Estimated by a model fitted to DFT

| crystal | theory | work of separation [J/m²] |
|---|---|---|
| Pd3S(001) with a LuMg(100) overlayer | estimated r2SCAN+rVV10 | 4.74 |
| Pt3Si(11-1) with a SrNb4O6(001) overlayer | estimated r2SCAN+rVV10 | 1.99 |
| TiC(100) with an AuZn(111) overlayer | estimated r2SCAN+rVV10 | 2.02 |
| IrGe(001) with a PtSi(011) overlayer | estimated r2SCAN+rVV10 | 3.39 |